Neural-network predictions (not calculations)

formula, space group, system, functional, result
LuCaNaH₆, No. 174, at 300 K, ML-DFT (r2SCAN), phonon thermal conductivity of the isotopically pure crystal 7.7 W m⁻¹ K⁻¹
NaRb₂BC₃, No. 19, temperature: 300, ML-DFT (r2SCAN), "isotopically pure average lattice thermal conductivity at 300 K (r2SCAN, BTE) 1.09 W m⁻¹ K⁻¹"